Surrogate-model predictions

Cmmm BiTi8O7(010) on Im-3m Nb(100); estimated r2SCAN+rVV10; interfacial work of separation 2.48 J m-2
PbF₂(110) [Fm-3m] with an Al(110) [Fm-3m] overlayer; estimated r2SCAN+rVV10 (remark: this method failed a lab check: work of separation); interfacial work of separation 0.95 J m-2
Pt₂Si₃(0001) [P6₃/mmc] with a CuAu₃(110) [Pm-3m] overlayer; estimated r2SCAN+rVV10; interfacial work of separation 2.48 J m-2
Al(110) [Fm-3m] with a CaTi₂O₄(021) [Cmcm] overlayer; estimated r2SCAN+rVV10; interfacial work of separation 2.59 J m-2
film of Sr(111) on VC(110); estimated r2SCAN+rVV10 (remark: this method has passed no lab check, and failed one on pairs that react); interfacial work of separation 2.63 J m-2
P-6m2 MoP(0001) on Pnma K2SO4(100); estimated r2SCAN+rVV10 (remark: this method failed a lab check: work of separation); interfacial work of separation 0.29 J m-2
In₂Si₂O₇(010) [C2/m] with a SnSe₂(0001) [P-3m1] overlayer; estimated r2SCAN+rVV10; interfacial work of separation 0.47 J m-2
Ti₅Te₄(100) [I4/m] with a MoTe₂(001) [P2₁/m] overlayer; estimated r2SCAN+rVV10; interfacial work of separation 0.21 J m-2
ThCl₄(101) [I4₁/amd] with a MgGeAs₂(110) [I-42d] overlayer; estimated r2SCAN+rVV10; interfacial work of separation 0.41 J m-2
Fe(100) [Im-3m] with a Co₂MnSn(100) [Fm-3m] overlayer; estimated r2SCAN+rVV10; interfacial work of separation 5.03 J m-2
AgInS₂(101) [I-42d] with a Ti₂GaN(10-10) [P6₃/mmc] overlayer; estimated r2SCAN+rVV10 (remark: this method failed a lab check: work of separation); interfacial work of separation 1.26 J m-2
ScSi(111) [Cmcm] with a TiSe(10-10) [P6₃/mmc] overlayer; estimated r2SCAN+rVV10; interfacial work of separation 1.33 J m-2
Pm-3n Nb3Te(111) on P63/mmc MoS2(0001); estimated r2SCAN+rVV10 (remark: this method failed a lab check: work of separation); interfacial work of separation 1.32 J m-2
PbF₂(110) [Fm-3m] with a SrF₂(110) [Fm-3m] overlayer; estimated r2SCAN+rVV10; interfacial work of separation 1.16 J m-2
CdTe(110) [F-43m] with a BaAg₂(011) [Imma] overlayer; estimated r2SCAN+rVV10 (remark: this method failed a lab check: work of separation); interfacial work of separation 0.88 J m-2
Cs₂Se₃(110) [Cmc2₁] with a K₂PdCl₄(100) [P4/mmm] overlayer; estimated r2SCAN+rVV10; interfacial work of separation 0.4 J m-2
Ge₂Sb₂Te₅(0001) [P-3m1] with a VTc(110) [Pm-3m] overlayer; estimated r2SCAN+rVV10 (remark: this method failed a lab check: work of separation); interfacial work of separation 1.88 J m-2
TlBiTe₂(0001) [R-3m] with a Ta₂N(0001) [P-31m] overlayer; estimated r2SCAN+rVV10 (remark: this method failed a lab check: work of separation); interfacial work of separation 1.73 J m-2
CdS(111)A [F-43m] with a Pt(100) [Fm-3m] overlayer; estimated r2SCAN+rVV10 (remark: this method failed a lab check: work of separation); interfacial work of separation 2.12 J m-2
HfSiO₄(100) [I4₁/amd] with an AlSb(110) [F-43m] overlayer; estimated r2SCAN+rVV10; interfacial work of separation 1.05 J m-2
MoTe₂(001) [P2₁/m] with a Ni(100) [Fm-3m] overlayer; estimated r2SCAN+rVV10; interfacial work of separation 1.67 J m-2
K(100) [Im-3m] with a ZrAl₃(001) [I4/mmm] overlayer; estimated r2SCAN+rVV10; interfacial work of separation 0.88 J m-2
Co₂MnSi(211) [Fm-3m] with a TiSi₂(001) [Fddd] overlayer; estimated r2SCAN+rVV10; interfacial work of separation 4.34 J m-2
Fd-3m Si(110) on P-4m2 Ga2AsP(001) [zincblende (100)]; estimated r2SCAN+rVV10; interfacial work of separation 1.92 J m-2
Cmcm ScGe(111) on Pna21 ZnGeN2(010); estimated r2SCAN+rVV10 (remark: this method failed a lab check: work of separation); interfacial work of separation 1.91 J m-2
SrIn₂O₄(001) [Pnma] with a LaSn₃(110) [Pm-3m] overlayer; estimated r2SCAN+rVV10 (remark: this method failed a lab check: work of separation); interfacial work of separation 1.41 J m-2
RbSmO₂(10-14) [R-3m] with a TiIr₃(110) [Pm-3m] overlayer; estimated r2SCAN+rVV10 (remark: this method failed a lab check: work of separation); interfacial work of separation 1.54 J m-2
film of Al(001) on NaF(001); estimated r2SCAN+rVV10 (remark: this method failed a lab check: a work of adhesion's change between two substrates); interfacial work of separation 0.28 J m-2
YNi₂(110) [Fd-3m] with a Co₂Si(100) [Pnma] overlayer; estimated r2SCAN+rVV10; interfacial work of separation 4.59 J m-2
Cu₂HgGeS₄(001) [I-42m] with a VFeSb(100) [F-43m] overlayer; estimated r2SCAN+rVV10; interfacial work of separation 2.31 J m-2
CaSnO₃(10-14) [R-3] with a NiAl(110) [Pm-3m] overlayer; estimated r2SCAN+rVV10 (remark: this method failed a lab check: work of separation); interfacial work of separation 1.92 J m-2
film of Tl(0001) on B-ended HfB₂(0001); estimated r2SCAN+rVV10 (remark: this method has passed no lab check, and failed one on pairs that react); interfacial work of separation 1.94 J m-2